formula & symmetry & functional & remark & result \\
\hline
trigonal CaSeTeTi & P-3m1 & ML-DFT-r2SCAN & - & G 38.4 GPa \\
P6422 TaSi2(0001) on P-3m1 BaMg2Sb2(10-11) & - & ML-r²SCAN+rVV10 with HSE06 band edges & this method failed a lab check & Schottky barrier height for electrons 0.40 eV \\
monoclinic At₁₂AuBa₁₄Ge₃H₄ (011) & P2₁/c & ML-r²SCAN+rVV10 & - & ionization energy 3.17 eV \\
Ca4LaZn5 & P4/mmm & ML-DFT-r2SCAN & - & bulk modulus 38.8 GPa \\
KTaO3/K0.5Na0.5Ta0.25Nb0.75O3 on PbSn0.5Ti0.5O3(001) & - & an ML model of a dielectric-dependent hybrid + SOC & this method failed a lab check & hole barrier from KTaO₃ into K₀.₅Na₀.₅Ta₀.₂₅Nb₀.₇₅O₃ -0.17 eV \\
Si₂₂.₈Lu₁₇.₂O₃₇.₂N₂₂.₈ glass & - & ML-r²SCAN+rVV10 & a learned potential made the glass & density 5.77 g/cm3 \\
amorphous P79Mg21 oxide & - & ML-r²SCAN with HSE06's shift & a learned potential made the glass; this method failed a lab check & estimated Tauc-plot optical bandgap 7.43 eV \\
Al₀.₅Ga₀.₅As₀.₆₂₅Sb₀.₃₇₅/GaAsP (68.75% P) heterostructure grown on Zn₀.₃₁₂₅Mg₀.₆₈₇₅Se(001) & - & ML-HSE06 + SOC & this method failed a lab check & hole barrier from Al₀.₅Ga₀.₅As₀.₆₂₅Sb₀.₃₇₅ into GaAs₀.₃₁₂₅P₀.₆₈₇₅ 0.21 eV \\